ML estimates for known or invented materials (not simulated directly):

ML-r²SCAN and HSE06 gives triclinic tin zinc fluoride (SnZnF₆) (P1̄, no. 2) an εs of 5.9.